Estimated by a model fitted to DFT

tetragonal KAlF<sub>4</sub>(001) covered by cubic Th(100); ML-estimated r²SCAN+rVV10 (remark: this method failed a lab check: work of separation); interfacial work of separation 0.2 J m-2